# Neural-network predictions for known or invented materials (not first-principles results)

We ran ML-r2SCAN+rVV10 on H32C33S2N2O4 (P-1, triclinic) and found that its shear modulus is 5.2 GPa.
We ran ML-HSE06+D3 on HgAs2Cl2 (R-3m) and found that its formation energy is -0.50 eV/atom.
We ran ML-r2SCAN+rVV10 on LiTlPo (P4/nmm) and found that its hole mass is 0.39 m_e.
When Mg2GaVO6 (R3) is calculated with ML-r2SCAN, the static dielectric constant is 24.0.
When Al7Fe8Cu14SiAg2S32 (I-42m, tetragonal) is calculated with ML-rev-vdW-DF2, the estimated band gap is 0.00 eV.
When a neutral phosphorus-site vacancy in Ba8Ra4Ti3P12 (P-1, triclinic) (P-rich) is calculated with ML-r2SCAN, the formation energy is 3.10 eV.
When BaInAlF6 (P3m1) is calculated with ML-HSE06, the estimated band gap is 5.07 eV.
We ran ML-r2SCAN on Ta2GeMoO10 (P2/c) and found that its electronic permittivity by r2SCAN is 5.04.
When amorphous Y51Hf37Se12 is calculated with ML-r2SCAN+rVV10 (remark: a learned potential made the glass), the Young's modulus is 58 GPa.
We ran ML-r2SCAN on ZrGa3Co2Ru2 (R-3m, rhombohedral) and found that its plasma frequency is 3.45 eV.
When CaCu2MoPdS6 (P1, triclinic) is calculated with ML-HSE06, the estimated band gap is 1.13 eV.
When Sr solute in hcp Co at 400 K is calculated with ML-r2SCAN, the free energy of segregation to grain boundaries is -1.87 eV.
We ran ML-r2SCAN with HSE06 band edges on an yttrium-on-calcium substitution in BaCa(CO3)2 (P21/m, monoclinic) (in the growth that favours it most) (remark: further charges may be stable) and found that its formation energy with Fermi level in mid gap is 0.71 eV.
We ran an ML model of the study of adsorption in HSE06 (starting from r2SCAN's structures) on the (100) surface of Pb2Ti3O8 (C2/m) and found that its adsorption energy of NH3 by HSE06 is -0.55 eV.
When amorphous Te64Si25Ge11 is calculated with ML-r2SCAN+D3 (remark: a learned potential made the glass), the formation energy is 0.03 eV/atom.
When the trigonal HfSe2(0001)/rhombohedral InGaZnO4(11-20) heterointerface, fit 2 is calculated with ML-r2SCAN+rVV10 with HSE06 band edges, the valence offset (film less substrate) is 0.73 eV.
When a GaAs0.3125Sb0.6875/In0.9375Al0.0625P heterostructure on AlSb(110) is calculated with ML-HSE06 + spin-orbit coupling (remark: this method failed a lab check), the hole barrier from the first layer into the second is 0.74 eV.
When K6IRh12 (P4mm, tetragonal) is calculated with ML-r2SCAN, the estimated band gap is 0.00 eV.
When NdGaO3 (R-3c) is calculated with ML-r2SCAN, quasi-harmonic to first order, the mean linear thermal expansion at 300 K by r2SCAN is 9.2 10⁻⁶/K.
We ran ML-HSE06 + spin-orbit coupling on a GaAs/In0.25Al0.5625Ga0.1875As heterostructure on In0.03Al0.97P(110) (remark: this method failed a lab check) and found that its electron barrier from the first layer into the second is -0.25 eV.
We ran ML-r2SCAN on the crystalline Cr3Pt–a-HfO2 interface (remark: a learned potential made the glass) and found that its unrelaxed work of separation is 2.98 J/m².
We ran ML-HSE06 on amorphous S48Sb21As16Te15 (remark: a learned potential made the glass) and found that its estimated gap without tail states is 1.91 eV.
When the cubic MgAl2O4(110)/cubic TlCl(100) heterointerface, fit 2 is calculated with ML-r2SCAN+rVV10 with HSE06 band edges, the valence offset (film less substrate) is -2.16 eV.
We ran ML-r2SCAN on ReTi on amorphous HfO2 with 4.5 O/nm² between them (remark: a learned potential made the glass; this method failed a lab check) and found that its effective work function is 3.94 eV.